Surrogate-model predictions

β-Ga2O3, complex of the Ga vacancy and the C interstitial at nearest-neighbour separation by estimated HSE06 (remark: shallow levels aren't counted) => transition level above valence band (0/-1) 2.1 eV
monoclinic HfO2, Ba_Hf substitution paired with interstitial beryllium by estimated HSE06 (remark: shallow levels aren't counted) => energy of the +2/0 transition above the valence band top 1.07 eV
wurtzite GaN, nearest-neighbour pair of the Ga interstitial and Ge at a site normally held by Ga by ML-predicted HSE06 (remark: shallow levels aren't counted) => ε(+2/0) − E_V 2.9 eV
4H-SiC, Y on Si's site next to interstitial F by ML-HSE06 (remark: shallow levels aren't counted) => 0/-2 ionization level above the VBM 1.58 eV
β-Si3N4 (P63/m), substitutional Hf on the Si site and Ba occupying one Si site side by side by ML-estimated HSE06 (remark: shallow levels aren't counted) => ε(+2/+1) − E_V 0.09 eV
diamond cubic Si, Fe_i interstitial beside a fluorine interstitial by surrogate HSE06 (remark: shallow levels aren't counted) => ε(+2/+1) − E_V 0.1 eV